Hf4GeIn3 (space group P-3m1) by ML-r2SCAN => rigidity modulus 53 GPa
orthorhombic Sc2La2Sr2O7S (space group Cmmm) by ML-r2SCAN => rigidity modulus 56 GPa
hexagonal MoSbCN (space group P63/mmc) by ML-r2SCAN => rigidity modulus 63 GPa
orthorhombic Sn3Se4 (space group Pbam) by ML-r2SCAN => rigidity modulus 11 GPa
hexagonal Hf4SiC2S (space group P-6m2) by ML-PBEsol => rigidity modulus 118 GPa
Ca4Y2SiSe5 (space group C2/m) by ML-r2SCAN => rigidity modulus 38 GPa
Ba5Pd4S (space group P-4m2) by ML-r2SCAN => rigidity modulus 16 GPa
monoclinic Ga6Cd2S11 (space group C2) by ML-r²SCAN+rVV10 => rigidity modulus 24 GPa
tetragonal Pd5TbAs (space group P4/mmm) by ML-r2SCAN => rigidity modulus 48 GPa
LiZn2BO4 (space group Cm) by ML-r2SCAN => rigidity modulus 58 GPa
CePt6In2 (space group Fmmm) by ML-r2SCAN => rigidity modulus 48 GPa
triclinic Ca3Se6SF38 (space group P-1) by ML-r²SCAN+rVV10 => rigidity modulus 8 GPa
trigonal SnFeRhLa (space group P3m1) by ML-r2SCAN => rigidity modulus 30 GPa
orthorhombic Sm2BaO4 (space group Pnma) by ML-r2SCAN => rigidity modulus 56 GPa
LiMgHfNbO6 (space group R3) by ML-r2SCAN => rigidity modulus 75 GPa
trigonal ZrCe2N3 (space group P-3m1) by ML-r2SCAN => rigidity modulus 109 GPa
Li2CdSiTe4 (space group Pc) by ML-r2SCAN => rigidity modulus 11 GPa
trigonal Zr4SiGeIr6 (space group P3m1) by ML-r²SCAN+rVV10 => rigidity modulus 102 GPa
monoclinic NbKN2 (space group P21/c) by ML-r2SCAN => rigidity modulus 20 GPa
SnSb2Te4 (space group Cmcm) by ML-r²SCAN+rVV10 => rigidity modulus 19 GPa
tetragonal Pt9Co3YLa (space group I-4m2) by ML-r2SCAN => rigidity modulus 64 GPa
monoclinic VRbCsS3 (space group C2/m) by ML-r²SCAN+rVV10 => rigidity modulus 9 GPa
cubic Nb2Na2O5 (space group Fd-3m) by ML-r²SCAN+U => rigidity modulus 65 GPa
cubic AuRh2Y5 (space group Fd-3m) by ML-r2SCAN => rigidity modulus 21 GPa
orthorhombic Rh6PdSn2Ga2Sc10 (space group Pnnm) by ML-r2SCAN => rigidity modulus 46 GPa
tetragonal PdEr2H6 (space group I4/mmm) by ML-r2SCAN => rigidity modulus 46 GPa
monoclinic Zn3SrO4 (space group P2/c) by ML-r²SCAN+rVV10 => rigidity modulus 34 GPa
orthorhombic Pt5U3Si (space group Ima2) by ML-r2SCAN => rigidity modulus 45 GPa
monoclinic TiLi3Mn3PO12 (space group Pc) by ML-r²SCAN+U => rigidity modulus 64 GPa
Al15RhTe16 (space group I-43m) by ML-r²SCAN+rVV10 => rigidity modulus 20 GPa
rhombohedral Sc2NiSr (space group R3m) by ML-r2SCAN => rigidity modulus 15 GPa
tetragonal Sr3CoV4 (space group P4/mmm) by ML-r2SCAN => rigidity modulus 18 GPa